# Output of a DFT surrogate

Q: What does ML-r²SCAN give for a (211) slab of tetragonal PbLa2Se4 (I-42d) (from the bulk band edges)?
A: The VBM depth below vacuum is 5.16 eV.

Task: estimate the ML-r²SCAN+U result for BaDy2MnO5 (Pnma) (remark: without LO-TO splitting).
Answer: ω_max(Γ) 608 1/cm

Q: What does ML-r²SCAN+rVV10 give for amorphous 88.7SiO2-8.2SrO-3.1La2O3 (mol%) (remark: a learned potential made the glass)?
A: The Young's modulus E is 64 GPa.

Task: estimate the ML-r²SCAN+rVV10 result for the neutral Te vacancy in rhombohedral TlYTe2 (R-3m) (μ_Te at the Te-rich limit).
Answer: defect formation energy 3.85 eV

Task: estimate the ML-r²SCAN result for hexagonal Th3SiH (P-62m).
Answer: ΔH_f -0.43 eV atom⁻¹

Task: estimate the ML-HSE06+SOC result for a Ge/AlxGa1−xAs (x = 0.6875) heterostructure on Si0.4375Ge0.5625(001) (remark: this method failed a lab check).
Answer: CBO (Al0.6875Ga0.3125As − Ge) 0.02 eV

Q: What does ML-r²SCAN give for a (015) slab of orthorhombic magnesium orthogermanate (Mg2GeO4) (Imma)?
A: The E_surf is 1.56 J/m².

Task: estimate the ML-r²SCAN result for a (10-10) slab of V2GaC MAX phase.
Answer: work function φ 4.30 eV

Q: What does ML-r²SCAN give for K2LiBS3 (P-4)?
A: The incompressibility is 23.0 GPa.

Q: What does ML-r²SCAN give for cubic Li2AuAl (F-43m)?
A: The estimated energy band gap is 0.00 eV.

Q: What does ML-r²SCAN give for cubic Ti6IrAu (Pm-3)?
A: The plasma frequency ω_p is 2.72 eV.

Q: What does ML-r²SCAN+rVV10 give for monoclinic Ba6AsP2N (P21/c)?
A: The estimated energy band gap is 1.00 eV.